Surrogate-model predictions

## α-Al2O3, Br_O-Li_Al complex
ML-HSE06 results
binding energy of the complex formed via Br_O(+1) + Li_Al(0) → Br_O–Li_Al(+1): 2.16 eV

## diamond-cubic Ge in Fd-3m, interstitial Be next to interstitial Li
ML-predicted HSE06 results
equilibrium binding energy at mid-gap: 0.49 eV

## zinc-blende GaSb in F-43m, complex of substitutional molybdenum on the gallium sublattice and interstitial fluorine
surrogate HSE06 results
binding energy of the complex formed via Mo_Ga(0) + F_i(-1) → Mo_Ga–F_i(-1): 0.22 eV

## SiGe, ordered as zinc blende (the real alloy is random), nearest-neighbour pair of the Li interstitial and a single Na interstitial
surrogate HSE06 results
binding energy with pair and constituents neutral: 0.13 eV